Estimates from a network trained on simulations for known or invented materials (not simulated directly).

| Compound | Space group | Method | Estimated band gap [eV] |
|---|---|---|---|
| monoclinic Ca3ScN3 | P21/c, monoclinic | ML-DD-RSH-CAM | 3.55 |
| trigonal KSrAlCl6 | P-31c, trigonal | ML-HSE | 6.47 |
| AgBi2AlSe5 | Cmc21 | ML-HSE | 1.48 |
| rhombohedral ZnTiW(PO4)3 | R3c, rhombohedral | ML-HSE | 0.97 |
| trigonal Ti6In2Pd3Se22 | P-3m1, trigonal | ML-HSE | 0.00 |
| SnBeF6 | Cmc21 | ML-HSE | 6.92 |
| tetragonal ordered Sr0.5Ca0.5Te2 | P4/nbm, tetragonal | ML-evGW0 | 1.18 |
| Rb2SrZnAs2 | P-4m2 | ML-HSE | 1.08 |
| tetragonal Sr3SnO5 | I4/mcm, tetragonal | ML-HSE | 3.13 |
| cubic Cu3InO3 | I4132, cubic | ML-HSE | 1.45 |
| cubic Ta6CuAg6O2F2 | F-43m, cubic | ML-HSE | 0.00 |
| monoclinic BiLa3O6 | C2, monoclinic | ML-HSE | 3.78 |
| monoclinic C12H14N2O | P21, monoclinic | ML-HSE | 4.38 |
| monoclinic Al12SbP11 | Cm, monoclinic | ML-HSE | 1.93 |
| monoclinic ScInS2 | P21/m, monoclinic | ML-HSE | 0.93 |
| monoclinic C13H14F3NO3 | P21, monoclinic | ML-HSE | 5.03 |
| hexagonal Be19N12O | P63/mmc, hexagonal | ML-HSE | 4.63 |
| monoclinic Mn2PCl2 | C2/m, monoclinic | ML-HSE | 1.34 |
| C3H4KN3O4 | C2/m | ML-HSE | 6.03 |
| tetragonal Sr2ZrGe4O12 | P4/nbm, tetragonal | ML-G0W0 with spin-orbit coupling | 6.19 |
| triclinic TlUH2Cl8 | P-1, triclinic | ML-HSE | 3.14 |
| monoclinic CeWO4F | C2/m, monoclinic | ML-HSE | 3.27 |
| trigonal LaGaTeO6 | P312, trigonal | ML-HSE | 5.26 |
| rhombohedral RbH3O2 | R-3m, rhombohedral | ML-HSE | 6.13 |
| rhombohedral K3Na3PbBr8 | R-3m, rhombohedral | ML-HSE | 4.54 |
| monoclinic LaSc2InSi2O10 | C2/c, monoclinic | ML-HSE | 5.77 |
| trigonal FeGa2Te4 | P-3m1, trigonal | ML-HSE | 0.86 |
| NbGa2Ag2Au | F-43m | ML-HSE | 0.00 |
| hexagonal BeSc2SiN4 | P63mc, hexagonal | ML-HSE | 2.47 |
| rhombohedral Ca7Sb8O27 | R3m, rhombohedral | ML-HSE | 3.08 |
| monoclinic C2H6KO3PSe | P21/c, monoclinic | ML-HSE | 5.13 |
| monoclinic GaAlWO6 | P21/c, monoclinic | ML-HSE | 3.92 |